AlPdNiTi (space group No. 119) was studied in ML-DFT (r2SCAN), where its second-order elastic constant C66 equals 73.0 GPa.
Within ML-DFT (r2SCAN), MnNiGe (space group No. 129) is found to have a second-order elastic constant C66 of 78.9 GPa.
Within ML-DFT (r2SCAN), Cu4Pu5Ge4 (space group No. 87) is found to have a second-order elastic constant C66 of 46.7 GPa.
Dy2CoMo2O14Te2 (space group No. 2) was studied in ML-r2SCAN+U, where its second-order elastic constant C66 equals 43.2 GPa.
Within ML-DFT (r2SCAN), Ga3PtSr2 (space group No. 25) is found to have a second-order elastic constant C66 of 26.9 GPa.
Within ML-DFT (r2SCAN), CuAu5 (space group No. 65) is found to have a second-order elastic constant C66 of 26.1 GPa.
Ni2Zr2Ge (space group No. 65) was studied in ML-DFT (r2SCAN), where its second-order elastic constant C66 equals 70.9 GPa.
Within ML-DFT (r2SCAN), RuSc3C4 (space group No. 71) is found to have a second-order elastic constant C66 of 133.4 GPa.
VLiK2Se4 (space group No. 70) was studied in ML-r2SCAN+rVV10, where its second-order elastic constant C66 equals 7.9 GPa.
Ag4Zn3Ga4 (space group Pmmm) was studied in ML-DFT (r2SCAN), where its second-order elastic constant C66 equals 30.6 GPa.
Within ML-r2SCAN+rVV10, KGeSe3 (space group No. 2) is found to have a second-order elastic constant C66 of 7.2 GPa.
Within ML-DFT (r2SCAN), Mn2N (space group No. 60) is found to have a second-order elastic constant C66 of 82.7 GPa.
InNaSeS (space group No. 9) was studied in ML-r2SCAN+rVV10 and r2SCAN, where its second-order elastic constant C66 equals 8.5 GPa.
Within ML-DFT (r2SCAN), Au3Cd6SrN2 (space group No. 65) is found to have a second-order elastic constant C66 of 19.3 GPa.
Within ML-r2SCAN+rVV10, Ba5BiP2 (space group I4/mcm) is found to have a second-order elastic constant C66 of 23.0 GPa.
Within ML-r2SCAN+rVV10, Hg2Ni5Zn3Y10Se25 (space group No. 8) is found to have a second-order elastic constant C66 of 25.6 GPa.